Values estimated by a neural network (not calculations).

P-4m2 AlGaAs2(100) [zincblende (110)] on P21/m HfS3(001) | ML-r²SCAN+rVV10 with HSE06 band edges | valence band offset of AlGaAs2 with respect to HfS3: 1.28 eV
rhombohedral Y3ScPt8 (R3m), paired Sc-on-Y and Y-on-Sc antisites, charge: 0 | ML-r2SCAN | total energy change on exchanging the positions of two nearby atoms: -0.09 eV
hexagonal Ba4PdS3 (P-6m2) | ML-r²SCAN+rVV10 | shear modulus: 22.0 GPa
GaAs0.4375P0.4375Sb0.125/Ga0.75In0.25As heterojunction on a (001) Al0.375Ga0.625As substrate | ML-HSE06+SOC (remark: this method failed a lab check) | conduction band offset of In0.25Ga0.75As with respect to GaAs0.4375P0.4375Sb0.125: -0.47 eV
monoclinic Rb2Sb3As3S6N4 (C2) | ML-r²SCAN+rVV10 | hole effective mass: 1.82 mₑ
trigonal BaPtWO6 (P312) | ML-r2SCAN | ε∞ (r2SCAN): 4.68
amorphous Sn0.71Ga0.23Si0.06O1.885 | ML-r2SCAN (remark: a learned potential made the glass) | static relative permittivity εr: 13.5
orthorhombic SrMgBr4 (Cmc21) | ML-r2SCAN | static dielectric constant κ: 9.5
tetragonal ordered AgIn0.5Al0.5Te2 (I-4), Ag_In, under the most favorable growth conditions for the defect | ML-r²SCAN+rVV10 with HSE06 band edges (remark: further charges may be stable) | formation energy with the Fermi level at midgap: 0.59 eV
amorphous Hf0.46Zr0.34Ti0.2O2 | ML-r²SCAN with HSE06's shift (remark: a learned potential made the glass; this method failed a lab check) | predicted Tauc-plot optical bandgap: 4.38 eV
trigonal ScHf5O4N2 (01-13) (P-3m1) | an ML model of the study of adsorption in HSE06+D4 (starting from r²SCAN's structures) | hydrogen adsorption energy E_ads at the HSE06-D4 level: -1.19 eV
cubic Pt (Fm-3m), migration of the Pt vacancy, path: the easiest | ML-r²SCAN on a learned potential's paths | migration energy barrier: 1.27 eV